- B3Ca3Ge2NbO14 (P321): ML-DFT-r2SCAN shear modulus G 50 GPa
- Ag4As3BiSr2 (P-4m2): ML-r2SCAN+rVV10 shear modulus G 20.2 GPa